Al15 Cr1 N16 (P3m1, No. 156); ML-DFT (r2SCAN); electronic permittivity by r2SCAN 4.83
Cr1 La3 O9 Sn1 (P21, No. 4); ML-HSE06, on the structure from r2SCAN+U; electronic permittivity 4.54
O8 Sn1 Th1 Zr2 (Cm, No. 8); ML-DFT (r2SCAN); electronic permittivity 4.51
Gd1 Nb1 S4 (I41/a, No. 88); ML-HSE06, on the structure from r2SCAN; electronic permittivity 8.2
Be2 Ge3 O11 Zn3 (Pccn, No. 56); ML-DFT (r2SCAN); electronic permittivity 3.26
F6 Li1 Ru1 (R-3, No. 148); ML-r2SCAN and HSE06; electronic permittivity 2.51
LiMg2OsH7 (P63/mmc); ML-DFT (r2SCAN); electronic permittivity 4.02
Sb1 Sc1 Se3 (Cmc21, No. 36); ML-HSE06, on the structure from r2SCAN+rVV10; electronic permittivity in HSE06 10.1
Ca2 O8 P2 Sr1 (P-3, No. 147); ML-DFT (r2SCAN); electronic permittivity 2.63
Sr2(CO3)F2 (Pbcn); ML-DFT (r2SCAN); electronic permittivity 2.49
KMnCl3·2H2O (P-1, No. 2); ML-r2SCAN+U and HSE06; electronic permittivity 2.54
Fe1 S6 Sb1 Zn2 (R3, No. 146); ML-hybrid DFT (HSE06); electronic permittivity 8.8